Machine-learning estimates for known or invented materials

Formula, Space group, Theory, Remark, Predicted change in band gap per unit volumetric strain [eV]
BiScPtO5, C2/c, ML-DFT-r2SCAN, -, -1.0
zinc gallium thorium fluoride ZnGaThF6, Cc, ML-r2SCAN+U, -, 2.4
magnesium rubidium phosphate, Pnma, ML-DFT-r2SCAN, -, -4.5
BaNbSbO6, P-31c, ML-DFT-r2SCAN, -, -0.8
cesium lithium aluminum hydride Cs2LiAlH6, R-3m, ML-DFT-r2SCAN, -, -2.9
lanthanum silver antimonide La3Ag3Sb4, I-43d, ML-DFT-r2SCAN, -, 0.1
Sr5Y3O12Ta, P6_3/m, ML-DFT-r2SCAN, -, -0.7
ZnGaHgBiF12, Amm2, ML-DFT-r2SCAN, -, 0.7
magnesium nickel oxide MgNi3O4, Ama2, ML-r2SCAN+U, -, -0.1
strontium manganese hafnium oxide Sr2MnHfO6, I4/m, ML-r2SCAN+U, -, -7.5
Ni2(OH)3Br, C2/m, ML-r2SCAN+U, -, -0.2
Rb3AuPb4, Pmmn, ML-DFT-r2SCAN, -, 1.3
Be2C, Fm-3m, ML-DFT-r2SCAN, -, -0.3
SrFe3(AsO4)3, Imma, ML-r2SCAN+U, -, 1.0
Ag2SnGeS4, P1, ML-r2SCAN+rVV10, -, 2.6
barium vanadium fluoride BaVF7, P2_1/m, ML-DFT-r2SCAN, -, 0.7
Cr5O12, Pbcn, ML-r2SCAN+U, -, 0.6
BaGd2PtO5, P4/mbm, ML-DFT-r2SCAN, -, -2.0
ZrScIn3Ga8O20, P2_1/c, ML-DFT-r2SCAN, -, -6.5
ScYO3, C2/c, ML-DFT-r2SCAN, -, -2.3
ordered SrSe0.5S0.5, R-3m, ML-DFT-r2SCAN, -, 2.2
Ac22Y5Er5Se24O24, P2_1/m, ML-DFT-r2SCAN, 4f levels left out, 1.6
Sc2Mn3ZnAu2O13, R3, ML-r2SCAN+U, -, -2.5
CuNi(SeO4)2, P21/c, ML-r2SCAN+U, -, 0.9